Mg4Zr3 (space group I4/mmm) by ML-r²SCAN → plasmonic quality factor −ε_1/ε_2 at 633 nm 0.19
Sc3H3Ge2Si (space group P-62m) by ML-r²SCAN → VLT (10 nm film) 21.9 %
Y3Ag3TiS8 (space group R-3m) by ML-r²SCAN+rVV10 → energy difference between the first and second conduction bands 0.01 eV
Mg6Pd5O15 (space group R32) by ML-r²SCAN → elastic modulus 176 GPa